ML-r2SCAN predicts that Ni3Ir on amorphous Al2O3 (remark: a learned potential made the glass) has an unrelaxed work of separation of 1.63 J/m^2.
ML-r2SCAN predicts that the interface between CoSi and HfO2, with 7 O/nm² at the interface (remark: a learned potential made the glass) has an unrelaxed work of separation of 3.21 J/m^2.
ML-r2SCAN gives largely disordered HfPt on amorphous HfO2 with 7 O/nm² between them (remark: a learned potential made the glass) an unrelaxed work of separation of 4.17 J/m^2.
ML-r2SCAN gives Cu3Lu on amorphous ZrO2 with 7 O/nm² between them (remark: a learned potential made the glass) an unrelaxed work of separation of 3.93 J/m^2.
ML-r2SCAN predicts that the interface between crystalline AlTc and ZrO2 (remark: a learned potential made the glass) has an unrelaxed work of separation of 2.59 J/m^2.
ML-r2SCAN predicts that Ca3V on amorphous ZrO2 (remark: a learned potential made the glass) has an unrelaxed work of separation of 3.55 J/m^2.
ML-r2SCAN gives the interface between PtLa and HfO2 (remark: a learned potential made the glass) an unrelaxed work of separation of 2.69 J/m^2.
ML-r2SCAN gives crystalline Ir3Ru on amorphous SiO2 (remark: a learned potential made the glass) an unrelaxed work of separation of 0.55 J/m^2.
ML-r2SCAN gives the interface between crystalline RuV and HfSiO4, with 7 O/nm² at the interface (remark: a learned potential made the glass) an unrelaxed work of separation of 1.51 J/m^2.
ML-r2SCAN gives largely disordered Ru3Pb on amorphous HfO2 (remark: a learned potential made the glass) an unrelaxed work of separation of 1.00 J/m^2.
ML-r2SCAN gives the interface between AuCo and ZrO2, with 7 O/nm² at the interface (remark: a learned potential made the glass) an unrelaxed work of separation of 2.56 J/m^2.
ML-r2SCAN gives the interface between largely disordered IrY and HfO2, with 2 O/nm² at the interface (remark: a learned potential made the glass) an unrelaxed work of separation of 4.16 J/m^2.